Values estimated by a neural network for materials that may not exist:

Calculations on AuGe16F31 [Pm] with ML-r2SCAN+rVV10 yield a mean electron effective mass of 3.6 m_e.
Calculations on Li₄MgCdSn₂Se₈ [R3m] with ML-r2SCAN+rVV10 yield a mean electron effective mass of 0.220 m_e.
Calculations on Ag2IBr [I-42d] with ML-r2SCAN+rVV10 yield a mean electron effective mass of 0.230 m_e.
With ML-r2SCAN, we obtain for MgVAgBi₂S₆ [I4mm] a mean electron effective mass of 2.04 m_e.